Formula, Symmetry, Theory, Remark, Result
NiPdCl2F2, P-421m, ML-r²SCAN+U, without LO-TO splitting, highest optical phonon frequency at Γ 442 cm-1
cubic Ba3SnO(100) deposited on cubic CdS(110), -, ML-r²SCAN+rVV10, this method failed a lab check, W_sep 1.40 J m⁻²
monoclinic Ca6Y3Al(001), "P21/m, No. 11", ML-DFT (r2SCAN), -, work function φ 2.87 eV
tetragonal Pd5ZnBi2, "I4/mmm, No. 139", ML-DFT (r2SCAN), -, predicted band-gap energy 0.00 eV